Estimates from a network trained on simulations for materials that may not exist

Calculations on P63/mmc C(0001) on Fm-3m Tl2PtCl6(100) with ML-r2SCAN+rVV10 (remark: this method failed a lab check) yield an interface separation energy of 0.23 J/m².